Ca0.5Sr0.5HfO3/Sr0.5Ba0.5HfO3 heterojunction grown on SrZrO3(001)
functional: an ML model of a dielectric-dependent hybrid with spin–orbit coupling
remark: this method failed a lab check
hole barrier from the first layer into the second: 0.00 eV

BaTi0.75Hf0.25O3/LaY0.75Sc0.25O3 heterojunction grown on Na0.5Ag0.5TaO3(001)
functional: an ML model of a dielectric-dependent hybrid with spin–orbit coupling
remark: this method failed a lab check
hole barrier from the first layer into the second: -0.01 eV

SrHfO3/BaTiO3 heterojunction grown on Sr0.5Ca0.5HfO3(001)
functional: an ML model of a dielectric-dependent hybrid with spin–orbit coupling
remark: this method failed a lab check
hole barrier from the first layer into the second: -0.89 eV

SrZrO3/Ag0.5K0.5SbO3 heterojunction grown on BaTiO3(001)
functional: an ML model of a dielectric-dependent hybrid with spin–orbit coupling
remark: this method failed a lab check
hole barrier from the first layer into the second: -0.85 eV

CaHfO3/NaSbO3 heterojunction grown on SrHfO3(001)
functional: an ML model of a dielectric-dependent hybrid with spin–orbit coupling
remark: this method failed a lab check
hole barrier from the first layer into the second: 0.03 eV

β-AlGaO3/β-Al0.25In0.25Ga1.5O3 heterojunction grown on β-Al0.75Ga1.25O3(010)
functional: an ML model of a dielectric-dependent hybrid with spin–orbit coupling
remark: this method failed a lab check
hole barrier from the first layer into the second: -0.06 eV

KSb0.75Nb0.25O3/NaSb0.25Nb0.75O3 heterojunction grown on LaScO3(001)
functional: an ML model of a dielectric-dependent hybrid with spin–orbit coupling
remark: this method failed a lab check
hole barrier from the first layer into the second: -0.18 eV

β-Al1.5In0.25Ga0.25O3/β-Al0.5In0.25Ga1.25O3 on β-Ga2O3(010)
functional: an ML model of a dielectric-dependent hybrid with spin–orbit coupling
remark: this method failed a lab check
hole barrier from the first layer into the second: -0.29 eV

LaScO3/SrHfO3 on SrTiO3(001)
functional: an ML model of a dielectric-dependent hybrid with spin–orbit coupling
remark: this method failed a lab check
hole barrier from the first layer into the second: 0.56 eV

β-Al0.75In0.5Ga0.75O3/β-Al1.5In0.5O3 on β-Lu2O3(010)
functional: an ML model of a dielectric-dependent hybrid with spin–orbit coupling
remark: this method failed a lab check
hole barrier from the first layer into the second: 0.28 eV

SrSn0.25Hf0.75O3/KTaO3 heterojunction grown on NdScO3(001)
functional: an ML model of a dielectric-dependent hybrid with spin–orbit coupling
remark: this method failed a lab check
hole barrier from the first layer into the second: -0.39 eV

NaNb0.75Ta0.25O3/BiScO3 on NaTa0.5Sb0.5O3(001)
functional: an ML model of a dielectric-dependent hybrid with spin–orbit coupling
remark: this method failed a lab check
hole barrier from the first layer into the second: -1.11 eV

AgTaO3/SrSnO3 heterojunction grown on K0.5Ag0.5TaO3(001)
functional: an ML model of a dielectric-dependent hybrid with spin–orbit coupling
remark: this method failed a lab check
hole barrier from the first layer into the second: 1.21 eV

SrTiO3/Ba0.5Sr0.5TiO3 on NdGaO3(001)
functional: an ML model of a dielectric-dependent hybrid with spin–orbit coupling
remark: this method failed a lab check
hole barrier from the first layer into the second: -0.07 eV

CaSnO3/SrHfO3 heterojunction grown on SrHfO3(001)
functional: an ML model of a dielectric-dependent hybrid with spin–orbit coupling
remark: this method failed a lab check
hole barrier from the first layer into the second: -0.18 eV

CaSn0.5Zr0.5O3/KNb0.25Ta0.75O3 heterojunction grown on YScO3(001)
functional: an ML model of a dielectric-dependent hybrid with spin–orbit coupling
remark: this method failed a lab check
hole barrier from the first layer into the second: -0.49 eV